# Output of a DFT surrogate

Formula & Case & Functional & Remark & Formation energy with Fermi level at valence band top (charge 0) [eV] \\
\hline
NASICON-type SrZr4(PO4)6 & N substituting for O (N_O), in the growth limit that most favours this defect & ML-r2SCAN with HSE06 band edges & further charges may be stable & 2.47 \\